Q: What does ML-r²SCAN give for Ag with O in solid solution (550 K)?
A: The intergranular segregation free energy is -0.37 eV.

Q: What does ML-r²SCAN give for Ni with V in solid solution (550 K)?
A: The intergranular segregation free energy is -0.19 eV.

Q: What does ML-r²SCAN give for Au with Zr in solid solution (800 K)?
A: The intergranular segregation free energy is -0.18 eV.

Task: estimate the ML-r²SCAN result for B in hcp Co at 750 K.
Answer: intergranular segregation free energy -1.28 eV